# A fitted model's guesses for known or invented materials

Hg5In2S8 (I-4m2, no. 119); ML-r²SCAN; static relative permittivity 18.3
Na3LuV2O8 (P-3m1, no. 164); ML-r²SCAN; static relative permittivity 13.4
Pb2CoO2Cl2 (I4/mmm, no. 139); ML-r²SCAN+U and HSE06; static relative permittivity 30.6
K2ScGeBi3O11 (P1, no. 1); ML-r²SCAN+U and HSE06; static relative permittivity 15.4
Li10Ta3Ag3O14 (P2/c); ML-r²SCAN; static relative permittivity 16.4
TlHg3TiTa3O14 (P-1); ML-r²SCAN; static relative permittivity 74
AcHCl2 (P21/m, no. 11); ML-r²SCAN and HSE06; static relative permittivity 8.6
BaPd2S4 (I-42m, no. 121); ML-r²SCAN and r²SCAN+rVV10; static relative permittivity 14.2
BaMg3CdTe5 (P213, no. 198); ML-r²SCAN and r²SCAN+rVV10; static relative permittivity 11.1
Ba2Ag(BO3)2 (C2/m, no. 12); ML-r²SCAN and HSE06; static relative permittivity 11.3
CuBH14C14NO8 (P-1, no. 2); ML-r²SCAN+rVV10 and HSE06; static relative permittivity 4.01
SrMg2(AsO4)2 (P-1, no. 2); ML-r²SCAN+U and HSE06; static relative permittivity 8.4